{"formula": "ErRhPd", "sg": "Pnma", "case": "(001) surface", "xc": "an ML model of the study of adsorption in HSE06+D4 (starting from r2SCAN+rVV10's structures)", "HSE06-D4 Ead of S [eV]": -2.6}
{"formula": "Sr11Sc5Bi12", "sg": "Pmmm", "case": "(101) surface", "xc": "ML-RPBE", "ΔE_OH* (RPBE) [eV]": -2.2}
{"formula": "NaLiGa₅Au₅In₂₀", "sg": "Cm, #8", "case": "(100) facet", "xc": "ML-RPBE", "E_ads(O) from RPBE [eV]": 0.0}
{"formula": "Nb₅Si₆", "sg": "Cmmm, #65", "case": "(010) facet", "xc": "ML-r2SCAN", "chlorine adsorption energy calculated with the r²SCAN functional [eV]": -1.4}
{"formula": "Dy₂Pd₂O₇", "sg": "Fd3̄m, #227", "case": "(211) facet", "xc": "an ML model of the study of adsorption in HSE06 (starting from r2SCAN's structures)", "HSE06 adsorption energy of OH [eV]": -0.3}
{"formula": "ZnFe₄B₄", "sg": "P4₂/nmc, #137", "case": "(001) facet", "xc": "ML-r2SCAN", "oxygen adsorption energy calculated with the r²SCAN functional [eV]": -0.5}
{"formula": "Mn", "sg": "P6₃/mmc, #194", "case": "(101̄2) facet", "xc": "ML-RPBE", "E_ads(H) from RPBE [eV]": -0.5}
{"formula": "Re₂Mn₂C", "sg": "P3̄m1, #164", "case": "(011̄3) facet", "xc": "ML-RPBE", "E_ads(O) from RPBE [eV]": -1.1}
{"formula": "TiNi₆Mo₆Se₉S₅", "sg": "P3m1, #156", "case": "(0001) facet", "xc": "ML-r2SCAN", "DFT-r2SCAN CH₃ adsorption energy [eV]": 0.7}
{"formula": "Rb₂NaBe₁₂O₁₈", "sg": "P2₁/c, #14", "case": "(110) facet", "xc": "an ML model of the study of adsorption in HSE06 (starting from r2SCAN's structures)", "E_ads(H) from HSE06 [eV]": -2.5}
{"formula": "ScTaV₃CoO₁₁", "sg": "P4₂nm, #102", "case": "(110) facet", "xc": "ML-RPBE", "E_ads(C) from RPBE [eV]": 4.2}
{"formula": "Hf₇V₁₅WC₉", "sg": "P3m1, #156", "case": "(112̄0) facet", "xc": "ML-RPBE", "ΔE_CO* (RPBE) [eV]": -2.9}
{"formula": "FeNi₁₂CdBi₂", "sg": "I4/mmm, #139", "case": "(111) facet", "xc": "ML-RPBE", "E_ads(N) from RPBE [eV]": -0.1}
{"formula": "In₃Si₂", "sg": "R3̄m, #166", "case": "(011̄5) facet", "xc": "ML-RPBE", "ΔE_CO* (RPBE) [eV]": -0.2}
{"formula": "LaAgBi₂", "sg": "P4/nmm, #129", "case": "(100) facet", "xc": "an ML model of the study of adsorption in HSE06+D4 (starting from r2SCAN's structures)", "HSE06-D4 Ead of F [eV]": -2.2}
{"formula": "BaNi₃Si₂", "sg": "P6₃/mmc, #194", "case": "(101̄0) facet", "xc": "ML-RPBE", "E_ads(H) from RPBE [eV]": -0.5}
{"formula": "AgIrP", "sg": "Fm-3m", "case": "(211) surface", "xc": "an ML model of the study of adsorption in HSE06+D4 (starting from r2SCAN's structures)", "OH adsorption energy (HSE06+D4) [eV]": -0.2}
{"formula": "CaZn₄", "sg": "Cmcm, #63", "case": "(130) facet", "xc": "ML-RPBE", "E_ads(H) from RPBE [eV]": -0.1}
{"formula": "ordered Hf₀.₅Ti₀.₅P", "sg": "P3̄1m, #162", "case": "(101̄0) facet", "xc": "an ML model of the study of adsorption in HSE06+D4 (starting from r2SCAN's structures)", "HSE06-D4 Ead of H [eV]": -0.8}
{"formula": "LiInSi", "sg": "P6̄m2, #187", "case": "(0001) facet", "xc": "an ML model of the study of adsorption in HSE06+D4 (starting from r2SCAN's structures)", "NH₂ adsorption energy (HSE06+D4) [eV]": -0.5}
{"formula": "CaZnAl3", "sg": "I4mm", "case": "(112) surface", "xc": "an ML model of the study of adsorption in HSE06 (starting from r2SCAN's structures)", "HSE06 adsorption energy of HCOO [eV]": -2.8}
{"formula": "SrTh31", "sg": "Pm-3m", "case": "(110) surface", "xc": "ML-RPBE", "ΔE_CO* (RPBE) [eV]": -2.4}
{"formula": "K₃Nb₆CuBr₁₇", "sg": "C2/c, #15", "case": "(101) facet", "xc": "an ML model of the study of adsorption in HSE06 (starting from r2SCAN+rVV10's structures)", "E_ads(H) from HSE06 [eV]": -0.1}
{"formula": "Sc₂Co₃Ir", "sg": "R3̄m, #166", "case": "(0001) facet", "xc": "ML-r2SCAN", "hydrogen adsorption energy calculated with the r²SCAN functional [eV]": -0.8}
{"formula": "La2Pd2Tl", "sg": "P4/mbm", "case": "(211) surface", "xc": "an ML model of the study of adsorption in HSE06+D4 (starting from r2SCAN's structures)", "HSE06-D4 Ead of S [eV]": -2.8}
{"formula": "TlCo₃Se₅", "sg": "P2₁/m, #11", "case": "(100) facet", "xc": "ML-RPBE", "E_ads(H) from RPBE [eV]": 0.2}
{"formula": "Ca₂Ir₂Si", "sg": "R3̄m, #166", "case": "(0001) facet", "xc": "ML-r2SCAN", "DFT-r2SCAN CH₃ adsorption energy [eV]": 0.2}
{"formula": "Sr₈Zn₇In₂₁Si₄", "sg": "Imm2, #44", "case": "(010) facet", "xc": "ML-RPBE", "E_ads(N) from RPBE [eV]": 0.3}
{"formula": "Y₂AgGa", "sg": "Fm3̄m, #225", "case": "(110) facet", "xc": "ML-BEEF-vdW, on RPBE's structures", "adsorption energy ΔE_S calculated with the BEEF-vdW functional [eV]": -3.1}
{"formula": "YNb₄Sc₈", "sg": "P6₃/mmc, #194", "case": "(0001) facet", "xc": "an ML model of the study of adsorption in HSE06+D4 (starting from r2SCAN's structures)", "HSE06-D4 Ead of O [eV]": -3.7}
{"formula": "CaLa₂Zn₆", "sg": "P6/mmm, #191", "case": "(213̄0) facet", "xc": "ML-r2SCAN", "fluorine adsorption energy calculated with the r²SCAN functional [eV]": -2.6}
{"formula": "W₆Cr₃Rh₁₈Pt₈Ag", "sg": "C2, #5", "case": "(001) facet", "xc": "ML-RPBE", "E_ads(O) from RPBE [eV]": 0.8}